crystal & space group & method & ΔHf [eV atom⁻¹] \\
\hline
Ba2TaAl2Ga2 & Fd-3m, No. 227 & ML-PBEsol & -0.20 \\
C7H15N3O6 & P1, No. 1 & ML-r2SCAN+rVV10 & -0.57 \\